FeCo2Pt2 (Pmm2); ML-DFT (r2SCAN); enthalpy of formation: -0.17 eV atom⁻¹
film of ScRh on GaN(0001̄); ML-DFT (r2SCAN); energy per unit interface area: 1.29 J/m²
Zn0.3125Mg0.6875S0.0625Se0.9375/In0.25Al0.75As0.375Sb0.625 on In0.875Al0.125As(001); ML-HSE06+SOC (remark: this method failed a lab check); valence-band offset (first layer minus the second layer): -1.66 eV
LiNi₅O₆ (lithium nickel oxide) (C2/m), V_Li⁰, in the lithium-rich limit; ML-DFT (r2SCAN); ΔE_f: 3.37 eV
ordered Mg₀.₇₅Zn₀.₂₅O (P4̄3m), Li_Zn; ML-r²SCAN with HSE06 band edges (remark: further charges may be stable); (0/1−) CTL above the VBM: 1.74 eV
Sc-Rh-In compound Sc₆Rh₂In (Immm), V_Sc⁰, in the scandium-rich limit; ML-DFT (r2SCAN); ΔE_f: 1.91 eV
glassy Ba-Si-Zr-O-N (cation ratio Ba:Si:Zr = 44:34:22, N/(N+O) = 0.91); ML-r²SCAN with HSE06's shift (remark: a learned potential made the glass; this method failed a lab check); predicted band gap energy by the Tauc method: 2.87 eV
Y₂Sc₂Zr₂OsB₁₁ (P4/mmm), (111) surface; ML-DFT (r2SCAN); surface energy: 2.47 J/m²
rhombohedral BaTiO₃(112̄0)/monoclinic ZnV₂O₆(001) heterojunction; ML-r²SCAN+rVV10 with HSE06 band edges; valence-band offset (film minus the substrate): -0.09 eV
CrSi2-type TaGe₂(0001)/tetragonal MgF₂(110); ML-r²SCAN+rVV10 (remark: this method failed a lab check); work per unit area to separate the interface into two free surfaces: 0.63 J/m²
glassy Sn–As–Te–Se (11 at.% Sn, 35 at.% As, 7 at.% Te and 47 at.% Se); ML-r²SCAN+D3 (remark: a learned potential made the glass); formation energy: -0.06 eV atom⁻¹
Mo₂SiO₈ (C222₁); ML-r²SCAN+rVV10; predicted electronic band gap: 2.10 eV